# Neural-network predictions for known or invented materials (not calculations)

Crystal & Symmetry & Functional & High-frequency dielectric constant \\
\hline
Cs$_3$B$_6$H$_{12}$Se$_4$Cl & P6$_3$mc, No. 186 & ML-HSE06 hybrid DFT & 2.94 \\
TlSON & Pbcm, No. 57 & ML-r2SCAN meta-GGA & 4.71 \\
La2SiO4(CO3) & P-1 & ML-HSE06 hybrid DFT & 3.30 \\
KMnP & P4/nmm, No. 129 & ML-r²SCAN and HSE06 & 6.22 \\